Estimates, from a fitted model

For each compound: ML-estimated fundamental band gap [electron-volts]; ML-estimated atomic volume Ω [Å³]; ML-estimated energy of formation [eV per atom]
Mg0.2Mn0.8SiN2 3.7 10.95 -1.09
NaGdTe2 (R-3m) 2.1 32.0 -1.50
P1.2As0.8S3 2.6 24.5 -0.25
K2TeSe3 1.8 33.5 -0.77
Na5AgSi2S7 3.2 22.1 -1.13
Li2BiSeBr3 1.8 26.4 -1.13
Hf0.98Ti0.02O2 5.1 11.40 -3.87
O5S3.96Te0.04 3.0 17.96 -0.98
AgTi1.56Fe0.44S4 0.51 18.98 -1.06
SrMnH9 2.7 9.01 -0.16
GaSb0.1As0.9 1.1 23.2 -0.38
Hg2SbBr7 3.0 32.8 -0.61
Zn2GeS4 3.1 21.1 -0.79
Nd2O2(SiO3) 6.0 14.02 -3.66
Na0.5K0.5LaNb2O7 3.5 14.08 -3.07
Mg2Si0.93Ge0.07 0.8 21.4 -0.23
Li3Gd3Mo2O12 3.2 12.16 -2.85
NbTlLa2O6 3.3 15.85 -3.05
Ca3.35Pr0.132Sm0.528Bi3 0.30 31.8 -1.01
LaEu2InTe5 (Cmc21) 1.1 33.8 -1.47
Bi0.33Sb1.67Te2.73O0.27 0.33 30.8 -0.20
Co(BrO3)3 3.0 14.96 -0.18
ZnInGaTe4 1.5 31.2 -0.47
Tb0.03Mo0.97Se2 1.4 20.3 -0.80
NiBr1.6Cl0.4 2.8 23.7 -0.79
Rb2Ba0.6Sr0.4Nb2Se11 1.5 29.7 -0.97
EuCd2As0.15Sb1.85 (P-3m1) 0.50 29.3 -0.60
Al1.59Ga0.41O3 7.4 9.15 -3.23
Ba0.28Sr0.72Si2 (Pnma) 1.2 25.5 -0.45
SnCd0.1Hg2.9S2Cl6 3.1 27.2 -0.81
Rb2Hg2Pt0.5Pd0.5Br8 2.1 32.2 -1.00
LiK3(RuO3)2 0.63 14.58 -1.59